Estimates, from a fitted model

compound | ML-estimated volume per atom [Å³]
LiVCl3, 20.2
HoAl2Sb2, 26.0
YCuOS, 15.36
PdIr2O4, 11.54
Br2CCuH8I2O5, 14.92
GaSbTeO6 [P312], 12.52
NaSeNO2, 14.71
Al23Cu4, 16.08
NbSI, 25.1
TiH5VAsO4F, 10.07
Co2Ir3O8, 10.72
FeH2SeSO7, 11.53
LiZn(BH4)3, 9.74
DyGaGe2O7, 12.33
PbH16Se3P7, 14.95
B13H6S12, 16.30
Ca3GeF2O4, 13.46
Sc2Ge2S2O13, 11.93
Zn3Ni(OH)6I2, 13.84
BaFO, 17.98
BaTi3O7, 12.48
NaNdH2Se2O9, 12.99
AsH8N4Cl, 10.30
LiNd2CsMo4Se16, 27.7